Values estimated by a neural network for real and hypothetical materials:

With ML-r2SCAN meta-GGA, we obtain for Sr7Ca3P6C4O33 (No. 155) a high-frequency dielectric constant ε∞ of 2.68.
With ML-r2SCAN meta-GGA, we obtain for CNSOF5 (No. 2) an electronic part of the relative permittivity at the r²SCAN level of 2.04.
With ML-r2SCAN meta-GGA, we obtain for BaAl4Te7 (No. 31) an electronic part of the relative permittivity at the r²SCAN level of 6.66.
With ML-r2SCAN meta-GGA, we obtain for CaBiSiO4Cl (No. 13) an electronic part of the relative permittivity at the r²SCAN level of 3.61.
With ML-r2SCAN meta-GGA, we obtain for ZrMoO5 (P4/n) a high-frequency dielectric constant ε∞ of 4.43.
With ML-r2SCAN meta-GGA, we obtain for Na2VF5 (P21/c) a high-frequency dielectric constant ε∞ of 2.22.
With ML-r²SCAN+U and HSE06, we obtain for YGaSi2O6 (No. 15) a high-frequency dielectric constant ε∞ of 3.17.
Calculations on Li4TaPa3O12 (No. 146) with ML-HSE06 hybrid DFT yield a high-frequency dielectric constant ε∞ of 4.09.
With ML-r2SCAN meta-GGA, we obtain for ordered In1.5Al0.5S3 (No. 206) an electronic part of the relative permittivity at the r²SCAN level of 6.98.
Calculations on Fe4ReMo3F24 (No. 15) with ML-r²SCAN+U and HSE06 yield a high-frequency dielectric constant ε∞ of 2.50.
Calculations on SnSO3 (No. 62) with ML-HSE06 hybrid DFT yield a high-frequency dielectric constant ε∞ of 4.06.
With ML-r2SCAN meta-GGA, we obtain for BaCaSiO3(CN2) (No. 9) a high-frequency dielectric constant ε∞ of 3.07.